ML estimates for possibly hypothetical materials (not simulated directly)

When Ba2La3Ti3NbO15 (10-12) (P3c1, No. 158) (from the bulk band edges) is calculated with ML-HSE06, the ionization potential (IP) is 6.77 eV.

We ran ML-HSE06 on rubidium phosphate (010) (Pnma, No. 62) (from the bulk band edges) and found that its ionization potential (IP) is 4.54 eV.

When ZnAlSbTe (0001) (R3m, No. 160) (from the bulk band edges) is calculated with ML-HSE06, the ionization potential (IP) is 5.24 eV.

We ran ML-HSE06 on Si2NiBi4Te13 (101) (Imm2, No. 44) (from the bulk band edges) and found that its ionization potential (IP) is 5.26 eV.

When Ce2Hf5Th3Te5N10 (010) (Pc, No. 7) (from the bulk band edges) is calculated with ML-r2SCAN, the ionization potential (IP) is 4.51 eV.

We ran ML-r2SCAN on Ba2Sr2MnFeWSbO12 (100) (P42, No. 77) (from the bulk band edges) and found that its ionization potential (IP) is 4.15 eV.

We ran ML-r²SCAN+rVV10 on Ca4YSc7Te8SeS7 (100) (P21, No. 4) (from the bulk band edges) and found that its ionization potential (IP) is 5.06 eV.

We ran ML-HSE06 on the (001) surface of C16H16N4O (P-1) (from the bulk band edges) and found that its ionization potential (IP) is 5.70 eV.

We ran ML-HSE06 on the (30-1) surface of ZnMg9O10 (C2/m) (from the bulk band edges) and found that its ionization potential (IP) is 5.83 eV.

When the (001) surface of SrAg2GeSe4 (I-42m) (from the bulk band edges) is calculated with ML-HSE06, the ionization potential (IP) is 5.07 eV.

When Sr6Hf5S16 (100) (I4/mmm, No. 139) (from the bulk band edges) is calculated with ML-r²SCAN+rVV10, the ionization potential (IP) is 5.03 eV.

We ran ML-r2SCAN on ordered PdSe0.25S1.75 (100) (C2/c, No. 15) (from the bulk band edges) and found that its ionization potential (IP) is 5.57 eV.

We ran ML-HSE06 on Cu2S9 (1-10) (P-1, No. 2) (from the bulk band edges) and found that its ionization potential (IP) is 5.75 eV.

We ran ML-HSE06 on Ta4CrAgBi2O14 (010) (Cm, No. 8) (from the bulk band edges) and found that its ionization potential (IP) is 6.13 eV.

We ran ML-HSE06 on S2UO2(AsO4)2 (100) (P-1, No. 2) (from the bulk band edges) and found that its ionization potential (IP) is 8.18 eV.

When YMnInSe3 (11-1) (P21/m, No. 11) (from the bulk band edges) is calculated with ML-HSE06, the ionization potential (IP) is 5.11 eV.

When ZrSiTe4 (001) (Cmc21, No. 36) (from the bulk band edges) is calculated with ML-HSE06, the ionization potential (IP) is 4.97 eV.

When AuIrO2 (01-15) (R-3m, No. 166) (from the bulk band edges) is calculated with ML-HSE06, the ionization potential (IP) is 5.99 eV.

When the (01-1) surface of SeSO3F2 (P-1) (from the bulk band edges) is calculated with ML-HSE06, the ionization potential (IP) is 8.78 eV.

When magnesium orthosilicate (110) (Pnma, No. 62) (from the bulk band edges) is calculated with ML-HSE06, the ionization potential (IP) is 8.79 eV.

We ran ML-HSE06 on ScSnSe3 (01-12) (R-3, No. 148) (from the bulk band edges) and found that its ionization potential (IP) is 5.47 eV.

We ran ML-HSE06 on molybdenum dinitride (10-10) (P63/mmc, No. 194) (from the bulk band edges) and found that its ionization potential (IP) is 4.45 eV.

We ran ML-r2SCAN on AgZn2AlO4 (101) (I-42m, No. 121) (from the bulk band edges) and found that its ionization potential (IP) is 5.88 eV.

When ZnIn2SnP4 (001) (I-42m, No. 121) (from the bulk band edges) is calculated with ML-HSE06, the ionization potential (IP) is 5.15 eV.